Machine-learning estimates, not calculations

monoclinic HfO2, La substituting for Hf immediately neighbouring I on the O sublattice / ML-HSE06 / binding energy associated with I_O(+5) + La_Hf(+1) → I_O–La_Hf(+6) 1.52 eV